Properties predicted by machine learning for known or invented materials (not first-principles results).

- V3AsSe2 [P-62m, No. 189]: ML-DFT-PBEsol B_0 136 GPa
- Na7Li14MgV7CoO30 [P-1]: ML-r2SCAN+U B_0 67 GPa
- KC2Ga2Ge2N2 [P-3m1, No. 164]: ML-r2SCAN+rVV10 B_0 111 GPa
- Mg-Pd-Pt compound MgPd6Pt5 [Cmmm, No. 65]: ML-DFT-r2SCAN B_0 206 GPa